Machine-learning estimates, not calculations

* hafnon (HfSiO4), nearest-neighbor pair of a vacancy on the Si site and Zn at a Si site: surrogate HSE06 energy lowering upon pairing, Zn_Si(-2) + v_Si(-4) → Zn_Si–v_Si(-6) -2.08 eV
* fluorite CaF2, yttrium on the calcium site next to a hydrogen interstitial: ML-predicted HSE06 binding energy (positive if they attract) (between neutral defects) 4.22 eV